Surrogate-model predictions

| crystal | case | functional | pair binding energy (P_O(+5) + Fe_i(+3) → P_O–Fe_i(+8)) [eV] |
|---|---|---|---|
| baddeleyite-type HfO2 | nearest-neighbor pair of an iron atom at an interstitial site and phosphorus substituting for oxygen | surrogate HSE06 | -2.02 |